# Neural-network predictions for materials that may not exist

Calculations on the junction between InAsSb (6.25% Sb) and InGaSb (12.5% In) on InP(001) with ML-HSE06 with spin–orbit coupling (remark: this method failed a lab check) yield a conduction band discontinuity ΔEc (positive if higher in the second layer) of 0.94 eV. With ML-HSEsol, we obtain for W2S3I3O (C2) a static εr of 8.1. Calculations on CoCs2F4 (I4/mmm) with ML-r2SCAN+U yield a mh of 30.9 m0. With ML-r2SCAN+rVV10 with HSE06 band edges, we obtain for a film of Ru(0001) on trigonal boria-type B2O3(01−11) an n-SBH of 3.37 eV. Calculations on AlTc on amorphous HfO2 with ML-DFT-r2SCAN (remark: a learned potential made the glass; this method failed a lab check) yield an effective work function of the metal on the dielectric of 3.76 eV. Calculations on Rh(111) on PbO(001) (litharge structure) with ML-r2SCAN+rVV10 with HSE06 band edges yield an n-SBH of 0.80 eV. Calculations on interstitial H in Ra3P6O6N8 (P-3) (in the growth that favours it most) with ML-r2SCAN with HSE06 band edges (remark: further charges may be stable) yield a formation energy with the Fermi level at midgap of 1.73 eV. With ML-r2SCAN with hybrid band edges, we obtain for the a-Hf0.8Be0.2O1.8/Si heterojunction (remark: a learned potential made the glass; this method failed a lab check) a conduction band offset (barrier for electrons) of 1.64 eV. With ML-DFT-r2SCAN, we obtain for PdRu2Ba4 (C2/m) a K0 of 23.0 GPa. Calculations on a Si-on-Ga antisite defect (Si(Ga)) in Ga2BaSi2O8 (C2/c) (in the growth limit that most favours this defect) with ML-r2SCAN with HSE06 band edges (remark: further charges may be stable) yield a formation energy with the Fermi level at midgap of -0.73 eV. With ML-DFT-HSE06, we obtain for Ta2K2S3O3 (I4mm) an optical dielectric constant of 4.87. With ML-DFT-r2SCAN, we obtain for RbCa5CdP4 (Cmcm) a predicted energy gap of 0.00 eV. Calculations on CoGa in contact with a-ZrO2 with ML-DFT-r2SCAN (remark: a learned potential made the glass) yield an unrelaxed interfacial separation energy per unit area of 1.01 J m⁻². With ML-r2SCAN, from the Fermi surface, we obtain for Ta4NbSn (I4/mmm) a mean plasma frequency of 4.01 eV. Calculations on P-4m2 AlInAs2(100) [zincblende (110)] on P-43m Cu3VS4(110) with ML-r2SCAN+rVV10 with HSE06 band edges yield a valence band discontinuity ΔEv (positive if higher in the film) of 0.54 eV. With ML-r2SCAN+rVV10, we obtain for P-6m2 WN(0001) on P63/mmc ScTe(10-11) (remark: this method failed a lab check) a W_sep of 3.67 J m⁻². Calculations on Re2B (111) (I4/mcm) with ML-DFT-r2SCAN yield a specific surface energy of 3.24 J m⁻². With ML-r2SCAN with HSE06 band edges, we obtain for LaCu2 on 6H-SiC(000-1) (remark: this method failed a lab check) an n-SBH of 1.99 eV. Calculations on CuSn2O10P2 (Fdd2) with ML-DFT-r2SCAN yield an electron effective mass of 9.8 m0. Calculations on K on ZnTe(001) with ML-DFT-r2SCAN yield a specific interfacial energy of -2.10 J m⁻². Calculations on Ba6Sr2Ni2SbPd (33-1) (Cc) with ML-r2SCAN+rVV10 yield an electron work function of 2.35 eV. Calculations on CdPu6Na5K9Te2Se18 (P-1) with ML-DFT-HSE06 yield a predicted energy gap of 0.95 eV. With ML-DFT-r2SCAN, we obtain for W3Co in contact with a-SiO2 (remark: a learned potential made the glass) an unrelaxed interfacial separation energy per unit area of 1.72 J m⁻². Calculations on BiSc0.5In0.5O3/SrSnO3 on KNbO3(001) with an ML model of a dielectric-dependent hybrid with spin–orbit coupling (remark: this method failed a lab check) yield a valence band discontinuity ΔEv (positive if higher in the first layer) of 1.54 eV. Calculations on 1L h-BN contacted by Sb(01-12) with ML-r2SCAN+rVV10 yield an unrelaxed separation energy per unit area of 0.29 J m⁻². With ML-RPBE, we obtain for BeVTi2 (110) (Fm-3m) a RPBE adsorption energy of H of -0.96 eV. Calculations on amorphous Mg0.71La0.13Ta0.08Si0.08O1.265 with ML-DFT-r2SCAN (remark: a learned potential made the glass) yield an energy of formation (E_form) of -2.99 eV/atom. Calculations on amorphous Sr0.8Be0.2O1 on GaN with ML-r2SCAN with hybrid band edges (remark: a learned potential made the glass; this method failed a lab check) yield a conduction band offset (barrier for electrons) of 1.25 eV. With an ML model of a dielectric-dependent hybrid with spin–orbit coupling, we obtain for the junction between BiScO3 and La0.5Bi0.5ScO3 on KTaO3(001) (remark: this method failed a lab check) a conduction band discontinuity ΔEc (positive if higher in the second layer) of 0.30 eV. With ML-r2SCAN+rVV10, we obtain for W2As3TeS3 (0001) (P312) a specific surface energy of 0.14 J m⁻². Calculations on CuMgO2 (P4) with ML-DFT-r2SCAN yield a K0 of 160 GPa. Calculations on Pt3Sr in contact with a-HfO2, interfacial oxygen 4.5 nm⁻² with ML-DFT-r2SCAN (remark: a learned potential made the glass; this method failed a lab check) yield an effective work function of the metal on the dielectric of 4.79 eV.